Surrogate-model predictions

Crystal; Space group; Case; Theory; Migration barrier [eV]
3C-SiC; F-43m; molybdenum hopping between interstitial positions, +4 charge state; ML-estimated r²SCAN; 3.11
θ-Al2O3; C2/m; migration of the As_{O}–V_{O} pair, +1 charge state; ML-HSE06; 2.88
monoclinic ZrO2; P2_1/c; migration of the Ca_{Zr}–V_{Zr} pair, -6 charge state; ML-predicted r²SCAN; 2.45
cuprite Cu2O; Pn-3m; chromium hopping between interstitial positions, +2 charge state; ML-estimated r²SCAN; 0.64